Task: estimate the ML-DD-RSH-CAM result for Zn in an interstitial position (Znᵢ) in Ba₂VN₃ [Cmce, orthorhombic] (remark: further charges may be stable).
Answer: transition level below conduction band (+1/0) 0.66 eV

Task: estimate the ML-r2SCAN+U result for RbTl2Co2F7 [C2].
Answer: density 6.49 g/cm³

Q: What does ML-DFT (r2SCAN) give for Sc2Al5Zr [Amm2]?
A: The highest plasma frequency is 3.96 eV.

Q: What does ML-DFT (r2SCAN) give for As₁₆O₄₁ [C2, monoclinic]?
A: The hole mass (along c) is 9.8 m_e.

Task: estimate the ML-DFT (r2SCAN) result for Mg6AuAl3 [R-3c].
Answer: highest plasma frequency 4.97 eV

Task: estimate the ML-DFT (r2SCAN) result for YMo₂Si₂ [I4/mmm, tetragonal].
Answer: cohesive energy 5.51 eV/atom

Task: estimate the ML-DFT (r2SCAN) result for Ba4SrY5 [P4/mmm].
Answer: states at Fermi level 0.82 per eV per atom

Q: What does ML-DFT (r2SCAN) give for NaAgH₂ [Cmcm, orthorhombic] (at 300 K)?
A: The lattice thermal conductivity (c) is 3.07 W/(m K).

Q: What does ML-r2SCAN shifted to the HSE06 gap give for TlTaVO5 [C2/c]?
A: The refractive index at 589 nm is 2.33.

Q: What does ML-r2SCAN+rVV10 give for CaGe2PtS8 [P21]?
A: The cohesive energy is 4.06 eV/atom.

Q: What does ML-DFT (r2SCAN) give for Ni₃Hf [I4/mmm, tetragonal]?
A: The resistivity times mean free path is 13.9 ×10⁻¹⁶ Ω m².

Task: estimate the ML-r2SCAN shifted to the HSE06 gap result for K₅PaGeIO₁₁ [P312, trigonal].
Answer: onset of direct absorption at 10 per μm 4.76 eV